Compound & Functional & Remark & Electron barrier [eV] \\
\hline
ScSb on Ge(001) & ML-r²SCAN with HSE06 band edges & this method failed a lab check & 0.30 \\